The following values are all machine-learning estimates of the named functional's results, rather than calculations or measurements. Some random noise has been added.

For K(110) on TiN(110) with nitrogen impurities at 4.4e14 cm⁻² trapped beneath the film (remark: not checked against measurements), the relaxed work of separation (cost per unit area of detaching the film, with the impurity on the more favourable face) at the ML-estimated r2SCAN level of theory is about 1.5 J m⁻².
Modelling Ag(001) deposited over carbon at 0.33 monolayer coverage on β-gallia-type Ga<sub>2</sub>O<sub>3</sub>(100) (remark: this method failed a lab check: a work of adhesion's change between two substrates) with ML-estimated r²SCAN+rVV10, one finds that the work of separation (relaxed, with the impurity staying on whichever surface gives the lower energy) is 0.4 J m⁻².
When AgMg(110) on baddeleyite-type ZrO<sub>2</sub>(111) with sulfur at 3.4 atoms per nm² where the two meet (remark: this method failed a lab check: a work of adhesion's change between two substrates) is treated with ML-estimated r²SCAN+rVV10, the relaxed separation work (lower of the values for leaving the impurity on the film or on the substrate) is about 1.16 J m⁻².
The ML-estimated r²SCAN+rVV10 functional places the relaxed interfacial work of separation for an interface holding 5.0e14 oxygen atoms per square centimetre between Cu(001) and ZnO(10-10) (remark: this method failed a lab check: a work of adhesion's change between two substrates) at 1.6 J m⁻².
We report the ML-estimated r²SCAN+rVV10 relaxed adhesion energy (work per area to split the interface, minimized over which surface keeps the impurity) for the Ni(111)-on-polar orthorhombic hafnia-type ZrO<sub>2</sub>(100) interface carrying an amount of hydrogen equivalent to 0.40 ML (remark: this method failed a lab check: a work of adhesion's change between two substrates) as 0.8 J m⁻².
Question: For the interface between Cu(001) and SnO(001) containing 10.4 atoms/nm² of titanium (remark: not checked against measurements), what is the work of separation (relaxed, with the impurity staying on whichever surface gives the lower energy) in ML-estimated r2SCAN? Answer: 1.7 J m⁻².
We report the ML-estimated r²SCAN+rVV10 impurity-modified work of separation for the Sn(100)/ZnAl<sub>2</sub>O<sub>4</sub>(001) junction incorporating 2.3 atoms/nm² of hydrogen (remark: this method failed a lab check: a work of adhesion's change between two substrates) as about 0.6 J m⁻².
For the relaxed film-substrate work of separation for a film of K(110) on YB<sub>6</sub>(111) with an amount of chlorine equivalent to 1.75 ML at the interface (remark: this method has passed no lab check, and failed one on pairs that react), the ML-estimated r²SCAN+rVV10 value is about 0.9 J m⁻².
If ML-estimated r²SCAN+rVV10 is used for Au(111) on O-terminated PdCoO<sub>2</sub>(0001) with 6.3 atoms/nm² of fluorine where the two meet (remark: this method has passed no lab check, and failed one on pairs that react), the resulting interfacial work of separation is 0.7 J m⁻².
Within the ML-estimated r2SCAN approximation, the relaxed work of separation (cost per unit area of detaching the film, with the impurity on the more favourable face) for an interface holding 0.14 ML of nitrogen between TiN(001) and C49-type TiSi<sub>2</sub>(111) (remark: not checked against measurements) takes the value 1.0 J m⁻².
ML-estimated r2SCAN | a film of Ag(001) on MgF<sub>2</sub>(110) with boron at 4.0 atoms per nm² at the interface (remark: not checked against measurements) | relaxed separation work | about 0.14 J m⁻²
With exchange and correlation described by ML-estimated r2SCAN, the relaxed separation work (lower of the values for leaving the impurity on the film or on the substrate) for the Au(001)/Hf-terminated SrHfO<sub>3</sub>(101) interface after the addition of 7.5e14 hydrogen atoms per square centimetre (remark: not checked against measurements) is 0.5 J m⁻².
For the Co(0001)-on-MoSi<sub>2</sub>(001) interface carrying 8.2 chromium atoms per square nanometre (remark: this method has passed no lab check, and failed one on pairs that react), the ML-estimated r²SCAN+rVV10 relaxed work of separation (impurity left on the energetically preferred surface) is 3.8 J m⁻².
